Source of all values: a machine-learned model estimating the named method's output, not calculations or measurements. Some random noise has been added.

For the Nb-As pair (Nb<sub>i</sub>–As<sub>Ge</sub>) in zinc-blende Si<sub>0.5</sub>Ge<sub>0.5</sub> (modeled as an ordered alloy), surrogate HSE06 gives the binding energy (positive if they attract) (between neutral defects) as 0.8 eV.
Modelling interstitial Cl next to interstitial H in diamond cubic Si (Fd-3m) with surrogate HSE06, one finds that the binding energy (positive if they attract) (between neutral defects) is about 0.9 eV.
The value we adopt for the surrogate HSE06 binding energy of the complex for neutral pair from neutral constituents (> 0 is attractive) of Se on Ge's site next to interstitial Au in diamond-cubic Ge (Fd-3m) is 1.58 eV.
Surrogate HSE06 | a complex of one vacancy and one Al and three Ge on adjoining lattice sites in Si | full dissociation energy (cost of separating the cluster into a vacancy and individual dopants, all neutral) | about 3.0 eV
Entry for Se_Ge–Co_i in α-germanium: surrogate HSE06 E_b (energy released on pairing) for neutral pair from neutral constituents = about 1.2 eV.
With exchange and correlation described by surrogate HSE06, the binding energy (positive if they attract) (between neutral defects) for Ni at the Ge position paired with Cr at the Ge position (Ni_Ge–Cr_Ge) in zinc-blende SiGe (F-43m, chemically ordered alloy) is 0.20 eV.
Density functional theory with surrogate HSE06 puts the sequential binding energy (energy with which the preformed neutral cluster holds one further neutral interstitial) for vanadium at an interstitial site bound to a complex of one vacancy and two Sn on adjoining lattice sites in diamond-cubic germanium at 2.6 eV.
The surrogate HSE06 data give the pair binding energy (positive if bound) for neutral defects for the S–Fe complex (S_i–Fe_Si) in zinc blende SiGe (long-range-ordered alloy) as 0.99 eV.
If surrogate HSE06 is used for the zirconium–silver complex (Zr(i)–Ag(Ge)) in diamond-cubic Ge, the resulting binding energy Eb (isolated defects minus complex) for neutral pair from neutral constituents is about 1.94 eV.
The complex binding energy (neutral pair from neutral constituents, energy cost of separating the pair) obtained with surrogate HSE06 for an interstitial Nb atom adjacent to a Ru atom occupying a Ge lattice site in zinc-blende Si<sub>0.5</sub>Ge<sub>0.5</sub> (F-43m, ordered arrangement of the alloy atoms) is about 1.84 eV.
For the binding energy of the added interstitial for molybdenum at an interstitial site bound to the TeV complex in Ge (remark: all defects neutral), the surrogate HSE06 value is 2.5 eV.
If you need the interstitial detachment energy (cost of moving the added interstitial far from the cluster, all species neutral) for the vacancy-centred BiV cluster in elemental silicon with an extra manganese atom between lattice sites attached, surrogate HSE06 gives 2.4 eV.
According to surrogate HSE06, the binding energy (positive if they attract) (between neutral defects) for Ti at a substitutional site complexed with Pd at a substitutional site in diamond cubic Si equals 1.5 eV.
If surrogate HSE06 is used for sulfur at an interstitial site held at the dopant-decorated vacancy MgV in germanium (Ge), the resulting incremental binding energy (separate cluster and interstitial minus the combined complex, all neutral) is 3.52 eV.
Going by surrogate HSE06, the capture energy (drop in energy on adding one neutral interstitial to the neutral cluster) for a vacancy with three C on neighbouring lattice sites in diamond-cubic germanium with one nickel atom in an interstitial position attached should be 2.8 eV.
Going by surrogate HSE06, the binding energy (positive if they attract) (between neutral defects) for Ni on Ge's site next to O on Si's site in zinc-blende SiGe (F-43m, an ordered alloy) should be 1.9 eV.
Property: pair binding energy (neutral pair from neutral constituents, positive means attraction); system: the complex formed by scandium replacing silicon and platinum in an interstitial position in zincblende GeSi (ordered mixed crystal); surrogate HSE06 value: 2.21 eV.
